Output of a DFT surrogate for materials that may not exist (not calculations).

GaNiTa4 (space group Pmc21, no. 26) was studied in ML-r2SCAN, where its compression modulus equals 210 GPa.
the VTaO5 (100) surface (space group Pnma, no. 62) (from the bulk band edges) was studied in ML-r2SCAN, where its valence band maximum below the vacuum level equals 8.8 eV.
Within ML-r2SCAN, Nb5PrC4 (space group C2/m, no. 12) is found to have an unscreened plasma frequency of 2.7 eV.
Within ML-HSE06, Bi4Ni3YRa7O24 (space group C2/m, no. 12) is found to have an estimated VBM–CBM gap of 0.7 eV.
the Ni9La8Se12 (310) surface (space group I-42d, no. 122) was studied in ML-r2SCAN, where its valence band maximum below the vacuum level equals 3.6 eV.
Within ML-r²SCAN+rVV10, the neutral point defect V_Te in SnCa2GeTe4 (space group Cm, no. 8) (Te-rich regime) is found to have a formation energy of 2.5 eV.
Within ML-PBEsol, the (11-20) surface of MnNb3PdN4 (space group P-3m1) is found to have a surface formation energy of 2.0 J m-2.
Within ML-r²SCAN+rVV10, YTiS4 (space group P2/m, no. 10) is found to have an estimated VBM–CBM gap of 0.2 eV.